Surrogate-model predictions for real and hypothetical materials.

compound  theory  interface energy [J/m²]
GdB6 on CdZnTe2(001)  ML-DFT-r2SCAN  0.55
Nb3Rh on α-Ga2O3(11-20)  ML-DFT-r2SCAN  -1.84
HfGe2 on InAlAs2(001)  ML-DFT-r2SCAN  0.13
4H-SiC(0001) contacted by Y3Au2  ML-DFT-r2SCAN  1.27